Estimates, from a fitted model

For each compound: ML-estimated bandgap [eV]; ML-estimated thermal conductivity [W/(m K)]; ML-estimated volume per atom V₀ [Å³ per atom]
Ba1 Fe4 Ni1 O8 (Fd$\bar{3}$m) | 1.86, 3.81, 12.24
Zn$_{0.14}$In$_{0.86}$CuSe$_2$ | 1.07, 3.24, 23.9
Cu3 F1 La6 Se10 | 1.86, 1.07, 24.1
Ce$_{0.6}$Ge$_{0.4}$O$_2$ | 3.05, 7.8, 12.84
As2 Cs2 Se6 Sn1 | 1.48, 0.55, 32.1
RbLiSnHgS4 | 2.52, 0.83, 26.1
Rb$_{0.9}$K$_{0.1}$YS$_2$ | 3.98, 2.85, 27.0
Ag3 K1 S2 | 1.29, 0.470, 22.2